ML-r²SCAN gives Sr2PtAmO6 (P21) an electron effective mass m* of 9.2 m_e.
ML-r2SCAN+rVV10 gives C₂₄H₃₂CuN₄O₆ (P-1) an electron effective mass m* of 24.6 m_e.
ML-r2SCAN+U gives Fe₂Ta₄O₁₃ (P2₁/c) an electron effective mass m* of 11.2 m_e.
ML-r2SCAN+rVV10 gives B₁₄H₁₂Co₃N₂O₁₂ (P-1) an electron effective mass m* of 18.4 m_e.